Surrogate-model predictions

We ran ML-predicted HSE06 on an interstitial vanadium atom complexed with a bismuth substitutional in diamond cubic silicon and found that its association energy for Bi_Si (q = +1) + vanadium_i (q = +1) ⇌ (Bi_Si-vanadium_i) (q = +2) (> 0 is attractive) is -0.15 eV.
We ran surrogate HSE06 on a complex of Al substituting for N and Be substituting for Al in wurtzite AlN and found that its fixed-charge binding energy (q = -3) is -0.5 eV.
We ran ML-predicted HSE06 on a complex of Sr substituting for Al and Zr on the Al sublattice at nearest-neighbour separation in α-Al2O3 and found that its energy released by the reaction Sr_Al(+1) + Zr_Al(+1) → Sr_Al–Zr_Al(+2) is 0.15 eV.
We ran surrogate HSE06 on substitutional In on the La site adjacent to interstitial H in hexagonal La2O3 (P-3m1) and found that its binding energy for In_La(0) + H_i(+1) → In_La–H_i(+1) is 0.41 eV.
We ran ML-predicted HSE06 on Al on the Sn site next to interstitial Cl in rutile SnO2 and found that its neutral-state association energy is 3.18 eV.
We ran surrogate HSE06 on the nearest-neighbour pair of C occupying one W site and the Mo-on-W substitution in 2H-WS2 and found that its pair binding energy for a Fermi level at the conduction band's bottom is -0.07 eV.
We ran ML-estimated HSE06 on a complex of substitutional Na on the Mg site and the Re_Mg substitutional defect at nearest-neighbour separation in rock-salt MgO and found that its binding energy for Na_Mg(-1) + Re_Mg(+3) → Na_Mg–Re_Mg(+2) is 1.24 eV.
When a single Ba atom replacing Ge as a nearest neighbour of the Sr_Ge substitutional defect in rutile GeO2 is calculated with surrogate HSE06, the neutral-state association energy is 2.39 eV.
When Si substituting for N paired with one K atom in an interstitial position at nearest-neighbour distance in β-Si3N4 (P63/m) is calculated with ML-HSE06, the defect-pair binding energy for Si_N(-1) + K_i(+1) → Si_N–K_i(0) is 1.04 eV.
We ran ML-predicted HSE06 on Al at a site normally held by Hf directly beside a single Hf interstitial in zircon-type HfSiO4 and found that its binding energy (attraction positive) for Al_Hf(-1) + Hf_i(-2) → Al_Hf–Hf_i(-3) is -0.05 eV.
We ran ML-HSE06 on a complex of a Zr atom occupying a Hf site and a H interstitial in monoclinic HfO2 and found that its binding energy (positive if they attract) (Zr_Hf(0) + H_i(-1) → Zr_Hf–H_i(-1)) is 0.11 eV.
When the Na_In substitutional defect immediately neighbouring Hf at a site normally held by In in bixbyite In2O3 is calculated with ML-HSE06, the complex binding energy, Hf_In(+1) + Na_In(-2) → Hf_In–Na_In(-1) is 1.01 eV.
When the N_C substitutional defect and one Cl atom in place of a host C atom side by side in 3C-SiC (F-43m) is calculated with surrogate HSE06, the charge-conserving binding energy for Cl_C(+3) + N_C(+1) → Cl_C–N_C(+4) is -1.35 eV.
When a nearest-neighbor pair of an extra, interstitial Cl atom and a Se atom occupying an O site in anatase TiO2 is calculated with ML-estimated HSE06, the binding energy for Se_O(0) + Cl_i(+1) → Se_O–Cl_i(+1) is 0.25 eV.
We ran estimated HSE06 on a Si atom occupying a Ga site paired with a V_N vacancy in wurtzite GaN (P63mc) and found that its binding energy (positive if they attract) (Fermi level at mid-gap) is -0.93 eV.
We ran ML-estimated HSE06 on In on Zr's site next to interstitial Cl in monoclinic ZrO2 (P21/c) and found that its binding energy for E_F pinned at the conduction band's bottom is 0.2 eV.